Surrogate-model predictions

formula & theory & remark & W$_{sep}$ [J/m²] \\
\hline
cubic ThN(111) grown on orthorhombic MoO$_{3}$(100) & ML-r2SCAN+rVV10 & this method failed a lab check: work of separation & 5.53 \\
I4/mcm Ir3Si(110) on I4/mmm In(001) & ML-r2SCAN+rVV10 & - & 3.6 \\
P-3m1 Sb2Te(0001) on P63/m Si3N4(0001) & ML-r2SCAN+rVV10 & this method failed a lab check: work of separation & 1.28 \\
P6/mmm ZrB2(10-11) on Fm-3m Xe(110) & ML-r2SCAN+rVV10 & this method failed a lab check: work of separation & 0.31 \\